Neural-network predictions for possibly hypothetical materials

ML-r2SCAN run on a-Al2O3 with a Tc overlayer, with 2 O/nm² at the interface (remark: a learned potential made the glass) finished: unrelaxed work of separation = 2.0 J/m2